These calculated values have been blurred a little, so none is exact

compound & space group & case & theory & remark & result \\
\hline
zinc-blende BAs & - & interstitial Zn in charge state 0 & approximate HSE06 & In r2SCAN a form with the displaced host atom further from the guest, or the host further rearranged, lies up to 0.3 eV below the lowest compact form & kinetic barrier to long-range diffusion (in all three dimensions) 0.71 eV \\
Ag & - & Nb(Ag) diffusing via V(Ag), fcc & approximate r2SCAN & - & diffusion barrier (in all three dimensions) 0.8 eV \\
Si3N4 & P63/m & Ti migration by the interstitial mechanism, β-phase, charge +2, unpaired electrons: 2 & approximate HSE06 & - & rate-limiting migration barrier (along [0 0 1]) 0.7 eV \\
Sc2O3 & - & interstitial B atom in the +3 charge state, bixbyite & approximate r2SCAN & - & migration barrier (in all three dimensions) 2.29 eV \\
Ir & Fm-3m & Nb migration by the vacancy mechanism, fcc, on Ir's site, paired with a vacancy of Ir & approximate r2SCAN & - & migration barrier (in all three dimensions) 2.64 eV \\
rock-salt TaC & - & substitutional Ni on the Ta sublattice diffusing with a Ta vacancy & approximate r2SCAN & - & migration energy (in all three dimensions) 4.19 eV \\
SiO2 & - & Al interstitial carrying total charge +1, α-quartz & approximate r2SCAN & - & kinetic barrier to long-range diffusion (along [0 0 1]) 1.71 eV \\
GaP & F-43m & migration of interstitial carbon, zinc-blende, charge 0 & approximate HSE06 & - & migration barrier (in all three dimensions) 0.71 eV \\
YOF & - & Mg_Y bound to a nearest-neighbour Y vacancy carrying total charge -4, rhombohedral & approximate r2SCAN & 1 of the search's elastic bands or relaxations gave no result, which could hide a lower path; The guest and the vacancy have formal charges of one sign, so they may repel, and be kept together only by the definition & kinetic barrier to long-range diffusion (within the (0 0 1) plane) 2.68 eV \\
litharge-type SnO & - & 0 state of interstitial Ar atoms & approximate r2SCAN & The lowest form's or the saddle's largest moves, in the smaller cell and then in HSE06, add up to over 0.8 Å, so HSE06's value is less sure & long-range migration barrier (within the (0 0 1) plane) 0.15 eV \\
BN & - & Zn_int in the +2 charge state, hexagonal & approximate r2SCAN & - & energy barrier for diffusion (excluding formation) (within the (0 0 1) plane) 0.2 eV \\
Al2O3 & R-3c & H interstitial carrying total charge +1, corundum & approximate HSE06 & - & energy barrier for diffusion (excluding formation) (in all three dimensions) 0.57 eV \\